Machine-learning estimates, not calculations

At the estimated r2SCAN+rVV10 level, a Pm-3n V₃Ge (100)/Pm-3m NbO (100) junction shows a W_sep of 3.79 J m⁻².

According to estimated r2SCAN+rVV10, an I4/mcm RbN₃ (100)/Pnma SrTa₂O₆ (101) junction has a W_sep of 0.71 J m⁻².

At the estimated r2SCAN+rVV10 level, a Fd-3m HfW₂ (111)/P-3m1 TiSe₂ (0001) junction shows a W_sep of 2.6 J m⁻².

According to estimated r2SCAN+rVV10, a R-3m PdCoO₂ (01-15)/Fm-3m KCl (100) junction (remark: this method failed a lab check: work of separation) has a W_sep of 0.57 J m⁻².

At the estimated r2SCAN+rVV10 level, a Fm-3m ThP (100)/Pnnm FeAs₂ (101) junction (remark: this method failed a lab check: work of separation) shows a W_sep of 2.06 J m⁻².

According to estimated r2SCAN+rVV10, P-31m Ta2N(11-2-1) on I-42m Cu2ZnSiTe4(110) (remark: this method failed a lab check: work of separation) has a W_sep of 1.65 J m⁻².

According to estimated r2SCAN+rVV10, P63/mmc Zr(0001) on P-42m AgIn5Se8(001) (remark: this method failed a lab check: work of separation) has a W_sep of 2.65 J m⁻².

According to estimated r2SCAN+rVV10, an I4/mmm NbPd₃ (112)/C2/c Ta₂O₅ (100) junction (remark: this method failed a lab check: work of separation) has a W_sep of 1.9 J m⁻².